None of the values below was calculated or measured; each is a machine-learned estimate of what the named method would yield. Some random noise has been added.

The ML-estimated HSE06 hybrid DFT prediction for the binding energy (positive if they attract) (between neutral defects) of the Cl-Fe pair (Cl_i–Fe_i) in cubic BAs is about 0.82 eV.
As for the Nb(110)/PtCoO₂(01-12) stack with 2.9e14 boron atoms per square centimetre between the layers (remark: this method has passed no lab check, and failed one on pairs that react), the impurity-modified work of separation with ML-estimated r2SCAN+rVV10 comes out at about 3.7 J/m2.
The ML-estimated HSE06 hybrid DFT binding energy (positive if they attract) (between neutral defects) for the Ni(i)–O(i) pair in alpha-Al2O3 (R-3c) is 3.2 eV.
Estimated interfacial work of separation (both surfaces relaxed, impurity retained by the one that binds it more strongly) for Ir(001) bonded to IrO₂(101) with 0.80 ML of carbon in between (remark: this method has passed no lab check, and failed one on pairs that react) (ML-estimated r2SCAN+rVV10): 3.30 J/m2.
In ML-estimated r2SCAN meta-GGA, the dopant segregation energy (best interface site relative to the semiconductor interior, negative if the interface is preferred) associated with sulfur on the Si sublattice at an interface site in the LaGe/Si(001) stack (remark: an idealized interface) is -2.78 eV.
For the C_Si substitutional defect at an interface site in the V₃Ge (relaxed from COD 1538974)/SiGe(110) stack (remark: an idealized interface), the segregation energy (energy change on moving the dopant from inside the semiconductor to its most stable interface site) expected from ML-estimated r2SCAN meta-GGA is about -1.3 eV.
For reference, the ML-estimated r2SCAN+rVV10 work of separation after relaxation for the Rh(111)/SrHfO₃(001) junction incorporating 9.6 aluminum atoms per square nanometre (remark: this method failed a lab check: a work of adhesion's change between two substrates) is about 2.13 J/m2.
Turning to RuO₂(110) covered first with 8.9e14 atoms/cm² of boron and then with Ir(111) (remark: not checked against measurements), the ML-estimated r2SCAN meta-GGA separation energy per unit area (after relaxation, impurity kept on the side that minimizes the energy) amounts to 2.91 J/m2.
In this work, the dopant segregation energy (best interface site relative to the semiconductor interior, negative if the interface is preferred) for the manganese interstitial at the junction of ScPt and SiGe(001) (remark: an idealized interface) at the ML-estimated r2SCAN meta-GGA level is -1.63 eV.
The ML-estimated r2SCAN meta-GGA prediction for the best-site segregation energy of an interface between TiCu₂Al and Si(110) containing interstitial sodium (remark: an idealized interface) is -1.8 eV.
The table lists the ML-estimated HSE06 hybrid DFT trapping energy (energy released when the neutral cluster binds one more neutral interstitial) for the ruthenium interstitial bound to a vacant site bordered by three As in substitutional positions in diamond-cubic Ge as 2.9 eV.
